These calculated values have been blurred a little, so none is exact

Compound & Case & Method & Binding energy (positive if they attract) (Sc_Si(-1) + vanadium_Si(0) → Sc_Si–vanadium_Si(-1)) [eV] \\
\hline
4H-silicon carbide & vanadium-for-Si substitution paired with a Sc-for-Si substitution & approximate HSE06 hybrid DFT & 0.32 \\